These calculated values have been blurred a little, so none is exact.

If you need the change in ΔEv and ΔEc (GaAs − Ge) for Sn in place of Ge at the interface of GaAs on Ge(110) (0.73×10¹⁴ per cm²), approximate DFT (r2SCAN) gives about 0.01 eV.
For substitutional Pb on Ge or Si sites at the Ge/Si(111) interface (1.95 × 10¹⁴ atoms per square centimeter), we find the approximate hybrid DFT (HSE06) band offset shift (Ge − Si) to be 0.0 eV.
The change in the band discontinuities ΔEv and ΔEc (Al0.5Ga0.5As minus GaAs) obtained with approximate hybrid DFT (HSE06) for Al- or Ga-site B at the Al0.5Ga0.5As-on-GaAs(001) interface (1.56 × 10¹⁴ atoms per square centimeter) is 0.0 eV.
We consider silicon occupying the germanium site at the interface of GaAs grown on (110)-oriented germanium (1.46 × 10¹⁴ atoms per square centimeter), for which the approximate DFT (r2SCAN) change in ΔEv and ΔEc (GaAs − Ge) is -0.01 eV.
The approximate DFT (r2SCAN) functional places the change in the band discontinuities ΔEv and ΔEc (InAs minus GaSb) for P in place of Sb at the interface of InAs on GaSb(001) (1.33×10¹⁴ per cm²) at 0.0 eV.
The approximate DFT (r2SCAN) functional places the change in the band discontinuities ΔEv and ΔEc (AlAs minus GaAs) for Al- or Ga-site B at the AlAs-on-GaAs(001) interface (1.56 × 10¹⁴ atoms per square centimeter) at 0.01 eV.
Approximate DFT (r2SCAN) puts the change in the band discontinuities ΔEv and ΔEc (AlAs minus GaAs) for Cl as an interstitial at the interface of AlAs on GaAs(001) (1.56×10¹⁴ per cm²) at about 0.08 eV.
